# Predictions of a model fitted to DFT for real and hypothetical materials

According to ML-r2SCAN on a learned potential's paths, Au migration by the interstitial mechanism in AuAsO4 [I41/amd] (charge: 3, path: the easiest) has an activation energy for migration of 0.81 eV.

At the ML-r2SCAN on a learned potential's paths level, V_S migration in Ti₄Cu₃S₈ [R3m, No. 160] (path: the easiest) shows an activation energy for migration of 1.28 eV.

According to ML-r2SCAN on a learned potential's paths, O diffusing interstitially in Am₃Tm₂La₃O₁₂ [P1, No. 1] (ion charge: -2, path: the easiest) has an activation energy for migration of 0.97 eV.

At the ML-r2SCAN on a learned potential's paths level, V_O migration in Lu₂O₃ [P2₁/c, No. 14] (ion charge: -2, path: the easiest) shows an activation energy for migration of 0.80 eV.

According to ML-r2SCAN on a learned potential's paths, Pd diffusing interstitially in Pd₃Ga [I4/mmm, No. 139] (path: the easiest) has an activation energy for migration of 0.22 eV.

At the ML-HSE06 on a learned potential's paths level, Sb diffusing interstitially in AgSrSbS₃ [P2₁/m, No. 11] (ion charge: 1, path: the easiest) shows an activation energy for migration of 0.54 eV.

According to ML-r2SCAN+rVV10 on a learned potential's paths, O diffusing interstitially in YbO₂F₂ [C2/m, No. 12] (ion charge: 2, path: the easiest) has an activation energy for migration of 0.53 eV.

At the ML-r2SCAN+rVV10 on a learned potential's paths level, V_Al migration in AlTlSb₂ [P4̄m2, No. 115] (ion charge: 3, path: the easiest) shows an activation energy for migration of 1.61 eV.

At the ML-r2SCAN on a learned potential's paths level, Al diffusing interstitially in Al₅C₃N [P6₃mc, No. 186] (ion charge: 3, path: the easiest) shows an activation energy for migration of 0.73 eV.

At the ML-r2SCAN on a learned potential's paths level, Ga diffusing interstitially in GaZnMnIn [F4̄3m, No. 216] (path: the easiest) shows an activation energy for migration of 0.17 eV.

At the ML-HSE06 on a learned potential's paths level, Be diffusing interstitially in SnBeP₂ [I4̄2d, No. 122] (ion charge: 2, path: the easiest) shows an activation energy for migration of 0.86 eV.

According to ML-r2SCAN on a learned potential's paths, V_Sr migration in RuZrSr₂O₆ [Fm3̄m, No. 225] (ion charge: 2, path: the easiest) has an activation energy for migration of 3.14 eV.